Machine-learning estimates for possibly hypothetical materials (not simulated directly).

Ta5Al3N (21-30) surface (P63/mcm) / ML-r²SCAN / work function 4.6 eV
Ba3N (P-3m1) / ML-r²SCAN / phonon-limited resistivity at 300 K 67 μΩ cm
Hf2CoPd2 (C2/m) / ML-r²SCAN / formation energy -0.6 eV per atom
Na4CeTe4 (C2/m) / ML-HSE / estimated band gap 1.3 eV
Ba2AgZn (102) surface (P4/mmm) / ML-r2SCAN+rVV10 / work function 2.5 eV
Ba3Mg7Sn4 (C2) / ML-r²SCAN / shear modulus 24 GPa
film of NiAs-type RhTe(10-10) on tetragonal Cu2HgSiTe4(001) / ML-r2SCAN+rVV10 (remark: this method failed a lab check) / work of separation 0.5 J/m²
hexagonal MoSe2(0001) with a tetragonal Si3Ge(210) [diamond structure (310)] overlayer, lattice match 2 / ML-r2SCAN+rVV10 with HSE06 band edges / valence offset (film less substrate) 0.4 eV